In place of calculations or measurements, all entries below give a machine-learned model's estimate of what the named method would yield. Some random noise has been added.

The surrogate HSE06 result for the cluster binding energy (isolated neutral vacancy and dopants minus the neutral cluster) of the vacancy-centred S3BeV cluster in Ge (Fd-3m) is 7.6 eV.
Modelling interstitial Li held at a complex of one vacancy and two Si on adjoining lattice sites in Ge (Fd-3m) (remark: all defects neutral) with surrogate HSE06, one finds that the incremental interstitial binding energy is about 1.97 eV.
Within surrogate HSE06, the binding energy (drop in energy from two distant neutral defects to one neutral pair) for substitutional O on the Si site and a single Zr interstitial side by side in SiGe, ordered as zinc blende (the real alloy is random) comes to 3.11 eV.
Entry for the Zr_i defect bound to a complex of one vacancy and two C on adjoining lattice sites in silicon (remark: all defects neutral): surrogate HSE06 stepwise interstitial binding energy = 4.8 eV.
Here the interstitial-to-cluster binding energy for Si containing interstitial Cu attached to the dopant-decorated vacancy Te3V (remark: all defects neutral) is given by surrogate HSE06 as 2.1 eV.
Checked the surrogate HSE06 pair binding energy for a pair of adjacent defects in Si (Fd-3m) comprising La occupying one Si site and substitutional Ti (remark: all defects neutral) and got about 2.7 eV.
As for Cd occupying one Ge site directly beside the Cu_i defect in SiGe (F-43m) (remark: all defects neutral), the defect-defect binding energy with surrogate HSE06 comes out at 1.4 eV.
We consider the 1NN complex of the Fe_Si substitutional defect with H at an interstitial site in Si (Fd-3m), for which the surrogate HSE06 neutral complex binding energy is 2.2 eV.
